Estimates for ideal, clean interfaces

With estimated r2SCAN+rVV10, we obtain for Ru(0001)/Pt₂Si(112) a work per unit area to separate the interface into two free surfaces of 3.89 J m⁻².
Calculations on TiSi₂(111) (Fddd)/V₃B₂(100) with estimated r2SCAN+rVV10 yield a work per unit area to separate the interface into two free surfaces of 4.57 J m⁻².
With estimated r2SCAN+rVV10, we obtain for hexagonal Co(101̄0)/CaCO₃(101̄4) (remark: this method failed a lab check: work of separation) a work per unit area to separate the interface into two free surfaces of 1.16 J m⁻².
With estimated r2SCAN+rVV10, we obtain for CdP₂(100)/SnTe(110) a work per unit area to separate the interface into two free surfaces of 0.53 J m⁻².
With estimated r2SCAN+rVV10, we obtain for YZn(111)/RbLuO₂(0001) (remark: this method failed a lab check: work of separation) a work per unit area to separate the interface into two free surfaces of 0.46 J m⁻².
Calculations on NbB(010)/cubic ZnS(110) with estimated r2SCAN+rVV10 (remark: this method failed a lab check: work of separation) yield a work per unit area to separate the interface into two free surfaces of 2.38 J m⁻².
With estimated r2SCAN+rVV10, we obtain for Ge(100)/SrP(101̄0) a work per unit area to separate the interface into two free surfaces of 1.62 J m⁻².
With estimated r2SCAN+rVV10, we obtain for LuPd(100)/Sr₃SiO(010) (remark: this method failed a lab check: work of separation) a work per unit area to separate the interface into two free surfaces of 1.45 J m⁻².